Estimated by a model fitted to DFT

Compound; Symmetry; Case; Theory; Remark; Result
zinc-blende InP; -; nearest-neighbour configuration of Fe at a site normally held by In and substitutional P on the In site; estimated HSE06; -; binding energy (positive if they attract) (between neutral defects) 0.81 eV
bixbyite In2O3; -; Se occupying one O site and a single Ti atom replacing In side by side; estimated HSE06; -; energy gain upon Se_O(+6) + Ti_In(+1) → Se_O–Ti_In(+7) -0.95 eV
bulk hexagonal BN; -; Al on B's site next to Li on B's site; ML-estimated HSE06; shallow levels aren't counted; energy of the 0/-1 transition above the valence band top 2.27 eV
wurtzite GaN; -; substitutional Re on the Ga site and Zr at a site normally held by Ga on neighbouring sites; ML-HSE06; shallow levels aren't counted; ε(+1/0) referenced to the valence band edge 2.57 eV
β-Si3N4; -; C on N's site next to Nb on Si's site; surrogate HSE06; -; association energy for C_N(-1) + Nb_Si(-1) → C_N–Nb_Si(-2) -0.68 eV
4H-SiC; -; Ga_Si substitution beside substitutional Bi on the C sublattice; ML-predicted HSE06; shallow levels aren't counted; 0/-2 charge-state transition energy above the VBM 3.1 eV
corundum (Al2O3); -; nearest-neighbor pair of a copper atom at an interstitial site and a Si_Al substitution; ML-predicted HSE06; shallow levels aren't counted; E(+4/+3) − E_VBM 0.43 eV
HfZrO4; Pc; nearest-neighbor pair of a hydrogen interstitial and tellurium in place of one oxygen atom, an ordered alloy; ML-HSE06; shallow levels aren't counted; transition level above valence band (+3/+1) 1.86 eV
alpha-quartz GeO2; P3121; substitutional Hf on the Ge sublattice paired with S in place of one O atom; estimated HSE06; -; E_B (neutral) -0.24 eV
wurtzite ZnO; P63mc; nearest-neighbor pair of a Zn interstitial and Se on the O site; estimated HSE06; -; energy lowering upon pairing, Se_O(0) + Zn_i(+2) → Se_O–Zn_i(+2) 0.29 eV
β-Ga2O3; C2/m; vacant Ga site directly beside the Nb-on-Ga substitution; ML-predicted HSE06; -; binding energy (positive if they attract) (Fermi level at the host's own trapped hole's level) -0.76 eV
monoclinic HfO2; -; Cd atom occupying a Hf site paired with Sn substituting for Hf; estimated HSE06; -; reaction energy gain for Cd_Hf(-2) + Sn_Hf(0) → Cd_Hf–Sn_Hf(-2) 0.12 eV
MgO; Fm-3m; C interstitial with charge +2, rock-salt; ML-HSE06; -; diffusion barrier 1.87 eV
silicon; -; Ag on Si's site next to C on Si's site; ML-HSE06; -; pair binding energy (Ag_Si(+1) + C_Si(0) → Ag_Si–C_Si(+1)) 0.72 eV
α-quartz SiO2; -; Ge_Si-Nb_Si complex; estimated HSE06; -; binding energy (positive if they attract) (between neutral defects) 0.11 eV
zinc-blende BAs; -; Y_B bound to a nearest-neighbour B vacancy in the +1 charge state; ML-r2SCAN; -; migration barrier 4.02 eV
ZnTe; -; vacancy-assisted Mg on Zn sites (with V_Zn) carrying total charge -2, zinc-blende; surrogate r2SCAN; -; migration barrier 1.26 eV
monoclinic ZrO2; P21/c; nearest-neighbor pair of Te at an O site and Mg on the Zr site; ML-predicted HSE06; shallow levels aren't counted; ε(0/-2) measured down from the conduction band edge 2.68 eV
bixbyite Y2O3; -; N_O-Sn_Y complex; ML-predicted HSE06; shallow levels aren't counted; transition level above valence band (0/-2) 4.43 eV
wurtzite AlN; -; single Mn atom replacing Al adjacent to W substituting for Al; surrogate HSE06; -; binding energy of the pair in charge state +2 0.93 eV
2H-MoS2; -; substitutional Fe on the Mo site in the first coordination shell of Sn at a site normally held by Mo; ML-estimated HSE06; shallow levels aren't counted; ε(-1/-2) − E_V 0.75 eV
zinc-blende SiGe; -; Re on Si's site next to a vacancy of Ge, an ordered alloy; ML-HSE06; -; binding energy for E_F pinned at the valence band's top 1.5 eV
cubic AlAs; -; Cl at a site normally held by As adjacent to Fe on the Al sublattice; ML-estimated HSE06; -; fixed-charge binding energy (q = 0) 1.1 eV
bixbyite Sc2O3; -; Cl replacing an O atom paired with substitutional Te on the O sublattice; estimated HSE06; -; energy released by the reaction Cl_O(-1) + Te_O(0) → Cl_O–Te_O(-1) 0.88 eV
ZB GaAs; -; Zr on Ga's site next to interstitial C; surrogate HSE06; -; complex binding energy with E_F at mid-gap 0.43 eV
wurtzite BeO; -; Zn on the Be sublattice directly beside N on the O sublattice; ML-HSE06; -; stabilization energy of the pair in N_O(+1) + Zn_Be(+1) → N_O–Zn_Be(+2) 0.17 eV
zircon, ZrSiO4; -; substitutional C on the O sublattice diffusing with a O vacancy carrying total charge +2; surrogate r2SCAN; -; diffusion barrier 2.29 eV
rhombohedral LaAlO3; -; nearest-neighbour configuration of an interstitial F atom and one Cu atom in an interstitial position; ML-HSE06; -; binding energy of the complex formed via Cu_i(+2) + F_i(0) → Cu_i–F_i(+2) 0.65 eV
zinc-blende ZnS; -; +3 state of Cl(i); ML-estimated r2SCAN; -; long-range migration barrier 1.38 eV